Estimated by a model fitted to DFT

[ML-predicted HSE06] hexagonal La2O3, nearest-neighbor pair of the O vacancy and Ta substituting for La: binding energy of the pair in charge state -2 = 0.85 eV